{"formula": "MnHfSn2 (110) surface", "sg": "I-42d, no. 122", "xc": "ML-r2SCAN+rVV10", "work function [eV]": 4.44}
{"formula": "GaW on amorphous ZrO2", "xc": "ML-r2SCAN", "remark": "a learned potential made the glass", "unrelaxed work of separation [J/m²]": 0.96}